Machine-learning estimates for materials that may not exist (not first-principles results)

| crystal | symmetry | system | functional | remark | result |
|---|---|---|---|---|---|
| K$_2$S$_2$Sr(10$\bar{1}$1) surface | P$\bar{3}$m1, #164 | from the bulk band edges | ML-HSE06 | - | ionization potential 4.20 eV |
| P$_2$S$_6$Zr | C222$_1$, #20 | native S interstitial (S$_\text{i}$), in the growth that favours it most | ML-r²SCAN+rVV10 with HSE06 band edges | further charges may be stable | formation energy (E$_F$ = E$_g$/2) 0.83 eV |
| Cu$_7$O$_8$Pd$_2$TiTl | Pm, #6 | - | ML-r²SCAN | - | bare plasma frequency ω$_{pl}$ 1.29 eV |
| CrZn$_7$ | Fm$\bar{3}$m, #225 | - | ML-PBEsol | - | shear modulus of elasticity 40.5 GPa |
| As$_2$Ba$_2$Ca | P2$_1$/c, #14 | - | ML-r²SCAN | - | formation enthalpy -1.36 eV per atom |
| Mn | P4$_1$32, #213 | dilute limit of Al doping | ML-r²SCAN | - | ΔH$_{sol}$ (elemental solute reference) -0.66 eV |
| trigonal CaI$_2$ (0001) grown on orthorhombic BaSiO$_3$ (001) | - | - | ML-r²SCAN+rVV10 with HSE06 band edges | - | valence band offset of CaI$_2$ with respect to BaSiO$_3$ -0.36 eV |
| LaSe on InAs(110) | - | - | ML-r²SCAN | - | specific interface energy γ$_i$ 0.26 J/m^2 |
| Pb6C32F7 | R3 | - | ML-r²SCAN | - | estimated VBM–CBM gap 0.00 eV |
| interface of β-(Al$_{0.75}$Ga$_{0.25}$)$_2$O$_3$ with β-AlGaO$_3$ on β-Ga$_2$O$_3$(010) | - | - | an ML model of a dielectric-dependent hybrid+SOC | this method failed a lab check | conduction band offset of β-AlGaO$_3$ with respect to β-Al$_{1.5}$Ga$_{0.5}$O$_3$ -0.38 eV |
| a-AsSbSeS (atomic ratio As:Sb:Se:S = 12:9:12:67) | - | - | ML-r²SCAN+D3 | a learned potential made the glass | per-atom formation energy 0.00 eV per atom |
| Al3Cr3SiSn4S12 | Pmm2 | - | ML-r²SCAN | - | bare plasma frequency ω$_{pl}$ 1.47 eV |
| amorphous Hf61Fe25Pb14 oxide | - | - | ML-r²SCAN+rVV10 | a learned potential made the glass | density 8.44 g cm⁻³ |
| FeRh | Cmcm, #63 | - | ML-PBEsol+SOC | - | electron-phonon resistivity at 300 K 11.5 μΩ-cm |
| BeCa$_3$Li$_6$N$_8$P$_2$ | C2, #5 | - | ML-r²SCAN | - | r2SCAN-calculated ε$_{inf}$ 4.52 |
| interface of InAsP (68.75% P) with Zn$_{0.5625}$Mg$_{0.4375}$S$_{0.3125}$Se$_{0.6875}$ on InP(110) | - | - | ML-HSE06+SOC | this method failed a lab check | conduction band offset of Zn$_{0.5625}$Mg$_{0.4375}$S$_{0.3125}$Se$_{0.6875}$ with respect to InAs$_{0.3125}$P$_{0.6875}$ 0.45 eV |